glassy FeNiSiB (atomic ratio Fe:Ni:Si:B = 49:15:18:18) was studied in ML-r2SCAN meta-GGA (remark: a learned potential made the glass), where its density equals 6.86 g/cm^3.
Within ML-r2SCAN+rVV10, amorphous In77Ga13Ni10 oxide (remark: a learned potential made the glass) is found to have a density of 6.64 g/cm^3.
Ti–Si–B–O glass (19.2 at.% Ti, 12.1 at.% Si, 2.4 at.% B and 66.3 at.% O) was studied in ML-r2SCAN+rVV10 (remark: a learned potential made the glass), where its density equals 3.02 g/cm^3.
Y–Bi–Mg–O glass (18.8 at.% Y, 17.6 at.% Bi, 4.5 at.% Mg and 59.1 at.% O) was studied in ML-r2SCAN+rVV10 (remark: a learned potential made the glass), where its density equals 6.70 g/cm^3.
GaAgGeSe glass (atomic ratio Ga:Ag:Ge:Se = 16:15:25:44) was studied in ML-r2SCAN+rVV10 (remark: a learned potential made the glass), where its density equals 5.57 g/cm^3.
amorphous Lu61Ga25Hf14 oxide was studied in ML-r2SCAN+rVV10 (remark: a learned potential made the glass), where its density equals 8.44 g/cm^3.
Within ML-r2SCAN+rVV10, GePTe glass (atomic ratio Ge:P:Te = 47:14:39) (remark: a learned potential made the glass) is found to have a density of 5.21 g/cm^3.
amorphous Fe45Zn33Si22 oxide was studied in ML-r2SCAN+rVV10 (remark: a learned potential made the glass), where its density equals 4.49 g/cm^3.
La–Si–O glass (29.9 at.% La, 8.4 at.% Si and 61.7 at.% O) was studied in ML-r2SCAN+rVV10 (remark: a learned potential made the glass), where its density equals 5.68 g/cm^3.
Within ML-r2SCAN+rVV10, Si–Al–O glass (25.5 at.% Si, 9.4 at.% Al and 65.1 at.% O) (remark: a learned potential made the glass) is found to have a density of 2.34 g/cm^3.
Within ML-r2SCAN+rVV10, amorphous Si90Ba6Al4 oxynitride with 23% N (remark: a learned potential made the glass) is found to have a density of 2.71 g/cm^3.
Si–Al–O–N glass (34.9 at.% Si, 2.6 at.% Al, 40 at.% O and 22.5 at.% N) was studied in ML-r2SCAN+rVV10 (remark: a learned potential made the glass), where its density equals 2.62 g/cm^3.